Output of a DFT surrogate for real and hypothetical materials (not first-principles results)

Cc Cu2SiS3(010) on P-421m BaTe3(001) / ML-r²SCAN+rVV10 with HSE06 band edges / valence band offset ΔE_v (positive if lower in BaTe3): 0.36 eV
CaCoGa3 (C2/m, #12), neutral V_Ga, Ga-rich / ML-DFT-r2SCAN / E_f: 1.39 eV
Zr5Ga2Se2(130) slab (Cmce, #64) / ML-DFT-r2SCAN / surface energy: 1.30 J/m2
LiHgZn3InS6(-111) slab (P1, #1) / ML-DFT-r2SCAN / valence band maximum below the vacuum level: 6.27 eV